Rough figures, taken from calculations and perturbed at random.

The short answer is that the approximate r²SCAN (2-/-) defect level above the top of the valence band for the complex formed by Hf replacing Si and Si on the N site in beta-silicon nitride (P6₃/m, no. 176) is 4.05 eV.
In the approximate PBE0 description of the complex formed by N replacing O and S replacing O in m-hafnia (remark: a level of N_O–S_O may be missing), the (-/+) defect level above the top of the valence band is 3.23 eV.
Note that the approximate HSE (5+/7+) defect level above the top of the valence band for the complex formed by C replacing Al and C replacing O in α-aluminum oxide (R3̄c, no. 167) (remark: the host may rearrange around C_Al–C_O(+7); C_Al–C_O(+7) may not be converged; C_Al–C_O(+5) may not be converged; the host may rearrange around C_Al–C_O(+5); a level of C_Al–C_O may be missing) is about -0.54 eV.
Within the approximate r²SCAN approximation, the (2-/0) defect level above the top of the valence band for S on N's site next to interstitial N in wurtzite AlN (P63mc) (remark: the host may rearrange around S_N–N_i(-2)) takes the value 4.13 eV.
The approximate HSE (0/+) defect level above the top of the valence band for B on C's site in 4H-SiC (P63mc) is 0.21 eV.
The (-/+) defect level above the top of the valence band that approximate HSE assigns to the complex formed by N replacing O and N replacing O in InGaZnO₄ (IGZO) (P2/m, no. 10, an ordered alloy) is 2.4 eV.
Applied to B on Al's site next to Zr on Al's site in wurtzite AlN (P63mc), approximate HSE gives the (0/+) defect level above the top of the valence band as 4.4 eV.
